# Approximate values from a learned model for possibly hypothetical materials (not first-principles results)

When the crystalline MoZn/a-Al₂O₃ interface is calculated with ML-DFT-r2SCAN (remark: a learned potential made the glass; this method failed a lab check), the effective work function is 4.16 eV.
When OsTa on amorphous HfSiO4 is calculated with ML-DFT-r2SCAN (remark: a learned potential made the glass; this method failed a lab check), the effective work function is 4.26 eV.